formula & symmetry & functional & result \\
\hline
orthorhombic AgBSeS & No. 24 & ML-r2SCAN & mean linear thermal expansion at 300 K 9.1 ppm/K \\
hexagonal vanadium monosulfide & No. 194 & ML-r2SCAN & mean linear thermal expansion at 300 K 10.0 ppm/K \\
Zr2CoCuSb2O10 & P-4 & ML-r2SCAN, quasi-harmonic to first order & mean linear thermal expansion at 300 K by r2SCAN 7.5 10⁻⁶/K \\
TiMoZn2 & P4/mmm & ML-r2SCAN, quasi-harmonic to first order & mean linear thermal expansion at 300 K by r2SCAN 9.6 10⁻⁶/K \\
cubic palladium triphosphide & No. 204 & ML-r2SCAN & mean linear thermal expansion at 300 K 8.1 ppm/K \\
orthorhombic CuCaGe & No. 62 & ML-r2SCAN & mean linear thermal expansion at 300 K 16.5 ppm/K \\
tetragonal BiLa3O3 & No. 136 & ML-r2SCAN & mean linear thermal expansion at 300 K 10.3 ppm/K \\
Cu8Co & Amm2 & ML-r2SCAN, quasi-harmonic to first order & mean linear thermal expansion at 300 K by r2SCAN 14.7 10⁻⁶/K \\
triclinic cadmium silicon phosphide & No. 1 & ML-r2SCAN+rVV10 & mean linear thermal expansion at 300 K 5.0 ppm/K \\
orthorhombic MoHfSi & No. 62 & ML-r2SCAN+rVV10, quasi-harmonic to first order & mean linear thermal expansion at 300 K by r2SCAN 6.1 10⁻⁶/K \\
Sc6O & R-3m & ML-r2SCAN, quasi-harmonic to first order & mean linear thermal expansion at 300 K by r2SCAN 10.1 10⁻⁶/K \\
hexagonal gallium(II) sulfide & No. 194 & ML-r2SCAN+rVV10 & mean linear thermal expansion at 300 K 9.4 ppm/K \\
monoclinic barium orthosilicate & No. 14 & ML-r2SCAN, quasi-harmonic to first order & mean linear thermal expansion at 300 K by r2SCAN 12.9 10⁻⁶/K \\
tetragonal Cu5Te4 & No. 99 & ML-r2SCAN+rVV10, quasi-harmonic to first order & mean linear thermal expansion at 300 K by r2SCAN 16.3 10⁻⁶/K \\
triclinic Np6KFrO18 & No. 2 & ML-r2SCAN & mean linear thermal expansion at 300 K 8.2 ppm/K \\
AgMo2SbO8 & I-4 & ML-r2SCAN & mean linear thermal expansion at 300 K 14.2 ppm/K \\